Estimates, from a fitted model

ML-estimated work function [eV]
CaCuSF is 4.76
YAl₄ is 3.93
La₀.₇₄Sr₀.₂₆B₆ is 2.51
CsFe2P2 (space group I4/mmm) is 1.55
SnAg2GeSe4 is 5.40
rubidium trichlorostannate is 4.63
Nb₂AsTe₄ is 4.73
DyMo₃Tm is 3.26
MnP₀.₉₄As₀.₀₆S₃ is 5.48
Li3ZrAl3O8 is 4.50
BaCaGaGeN is 2.57
Ni₁₁CoSi₁₀ is 4.88
InBi₃Te₆ is 5.18
gadolinium disilicide is 4.05
CoN₀.₆Si₁.₄ is 4.74
RuFe₂ is 4.78
HfFe2S4 is 4.83
LaCd₆ is 4.13
Tm₀.₆Ti₀.₄ is 3.16
Ba₀.₉Ca₀.₁B₆ is 3.33
NaCoSb is 2.60
Co₀.₇Ni₀.₃ is 4.82
tantalum dinitride is 4.84